Estimates for ideal, clean interfaces

the cubic ZrC(100)/orthorhombic Ni2Si(100) interface was studied in ML-r²SCAN+rVV10, where its work of separation equals 3.23 J/m².
the CsCl-type YAg(100)/3C-Ag(110) interface was studied in ML-r²SCAN+rVV10, where its work of separation equals 2.48 J/m².
Within ML-r²SCAN+rVV10, the cubic HfRu(111)/face-centered cubic Pt(111) interface is found to have a work of separation of 4.64 J/m².
Within ML-r²SCAN+rVV10, the tetragonal Nb4N5(100)/trigonal InSiTe3(0001) interface (remark: this method failed a lab check: work of separation) is found to have a work of separation of 1.18 J/m².